Estimated by a model fitted to DFT

ML-r2SCAN+rVV10 predicts that the Ni3Se2(01-12) [R32]/Fe(110) [Im-3m] interface has an interface separation energy of 2.38 J/m².

ML-r2SCAN+rVV10 predicts that the Nb2Se(001) [C2/m]/Pt(100) [Fm-3m] interface has an interface separation energy of 2.8 J/m².

ML-r2SCAN+rVV10 gives the PtCoO2(11-20) [R-3m]/ZrH2(101) [I4/mmm] interface an interface separation energy of 3.18 J/m².

ML-r2SCAN+rVV10 predicts that the HfTe5(010) [Cmcm]/CoAl(110) [Pm-3m] interface has an interface separation energy of 1.14 J/m².